Estimates, from a fitted model

Columns: ML-estimated volume per atom [Å³ per atom]; ML-estimated enthalpy of formation [eV atom⁻¹]; ML-estimated compression modulus [GPa]; ML-estimated highest Γ-point phonon frequency [cm⁻¹]; ML-estimated tensile modulus [GPa]
monoclinic CeAg8O6F4 [C2/c] is 14.46 -1.10 85 578 60
IrSiTe3 is 26.2 -0.28 44.1 449 56
K5H2P3O11 is 14.43 -2.37 32.2 1859 42.5
Ni2SnP is 14.46 -0.43 137 371 157
Al3Te8 is 32.4 -0.40 20.3 357 32.9
BNbPt is 12.57 -0.70 289 583 347
Li3H6CdC5Cl3O2 is 13.03 -0.75 15.8 2906 20.5
EuGaCu5 is 15.58 -0.21 87 250 102